A fitted model's guesses (not simulated directly):

ML-r2SCAN+rVV10 run on ZnHoAsS [R3m] finished: incompressibility = 75 GPa
ML-r2SCAN run on Ac4C9 [I-43d] finished: heat of formation = -0.17 eV atom⁻¹
ML-HSE06 run on amorphous Sb41La30Mg19Ti10 oxide (remark: a learned potential made the glass) finished: predicted band gap E_g including band-tail states = 4.41 eV
ML-r2SCAN run on CaBi2SiO6 [P-1] finished: electronic dielectric constant = 4.23
ML-HSE06+SOC run on InxGa1−xAs (x = 0.25)/ZnxCd1−xS (x = 0.25) heterostructure, (110) orientation, at the in-plane lattice constant of GaAs (remark: this method failed a lab check) finished: conduction band offset E_c(second layer) − E_c(first layer) = -0.20 eV
ML-HSE06 run on TlPdNp2S4 [Cmcm] finished: predicted energy band gap = 0.04 eV
ML-HSE06+SOC run on MgS1−xTex (x = 0.1875)/GaAs1−xPx (x = 0.4375) heterostructure, (001) orientation, at the in-plane lattice constant of CdTe (remark: this method failed a lab check) finished: valence band offset E_v(first layer) − E_v(second layer) = -1.31 eV
ML-HSE06 on a learned potential's paths run on Sr2ZnO3 [Immm], zinc vacancy migration, ion charge: 3, path: the easiest finished: barrier height for migration = 1.55 eV